# Approximate values from a learned model for known or invented materials (not simulated directly)

With ML-r2SCAN+rVV10, we obtain for bilayer ThS2 (remark: this method failed a lab check) an energy per unit area required to separate the layers of 0.353 J m-2.

With ML-r2SCAN+rVV10, we obtain for hexagonal Cu3Te2P [P-62m] (remark: without LO-TO splitting) a highest Γ-point phonon frequency of 331 cm^-1.

With ML-r2SCAN+rVV10, we obtain for orthorhombic ZrPtGe(100) on top of rhombohedral aluminum fluoride (10-14) (remark: this method failed a lab check) a work per unit area to separate the interface into two free surfaces of 1.48 J m-2.

With ML-r2SCAN, we obtain for the Pb impurity in Ti at T = 650 K an intergranular segregation free energy of -0.35 eV.